NaIrAsO6 [P-1, No. 2] by ML-HSE06 => predicted electronic band gap 1.52 eV
Os(10-10)/cubic C(100) by ML-r2SCAN+rVV10 with HSE06 band edges (remark: this method failed a lab check) => Φ_Bn 4.29 eV
Sr4Hf3Si(BO3)8 [P-1, No. 2] by ML-r2SCAN+rVV10 => effective mass of electrons 3.4 m₀
BaGeTeO6 [P312] by ML-PBE0 => static k value 9.6
Os(10-10) contact to single-layer PtS2 by ML-r2SCAN+rVV10 => unrelaxed separation energy per unit area 2.99 J m⁻²
Cs2CrO4 (cesium chromium oxide) [R-3, No. 148] by ML-r2SCAN+U => bulk modulus B 23.7 GPa
BaPdHf7O16 (barium palladium hafnium oxide) [P1, No. 1], neutral Pd vacancy (V_Pd), at the Pd-rich extreme by ML-r²SCAN => ΔE_f 1.87 eV
Ca4HfZrF16 (calcium hafnium zirconium fluoride) [C2/m, No. 12] by ML-r²SCAN => effective mass of holes 8.3 m₀
C10H16N4O2 [P-1, No. 2] by ML-r2SCAN+rVV10 => effective mass of holes 6.4 m₀
MoRe on amorphous HfSiO4 by ML-r²SCAN (remark: a learned potential made the glass; this method failed a lab check) => effective metal work function 4.19 eV
intermetallic HoIrSn [P-62m, No. 189] by ML-r²SCAN => bulk modulus B 134 GPa
Zr5B2Bi2(130) slab [Cmce, No. 64] by ML-BEEF-vdW, on RPBE's structures => H adsorption energy (BEEF-vdW) -1.00 eV
Al(HSeO4)2·H2O [P2_1/c, No. 14] by ML-r2SCAN+rVV10 => effective mass of electrons 1.45 m₀
Al4Ge3O12(100) slab [C2/m, No. 12] by ML-r2SCAN+rVV10 => E_vac − E_VBM 8.01 eV
Y17CrMn6O36 (yttrium chromium manganese oxide) [P1, No. 1] by ML-r²SCAN => formation energy per atom -3.37 eV/atom
TlDy6S4 (thallium dysprosium sulfide) [C2/m, No. 12], (10-2) surface by ML-r²SCAN => specific surface energy 0.88 J m⁻²